Formula, Symmetry, Theory, ħω_p [eV]
monoclinic Ba1 N1 S4 V3, Cm, ML-r2SCAN meta-GGA, 0.8
tetragonal Ba1 Cu2 In1 S4, I-42m, ML-r2SCAN meta-GGA, 1.8
orthorhombic Ag2 Rh1 Sr3, Cmmm, ML-r2SCAN meta-GGA, 3.8
cubic B7 In6 Nb3 Pd20, Fm-3m, ML-r2SCAN meta-GGA, 2.7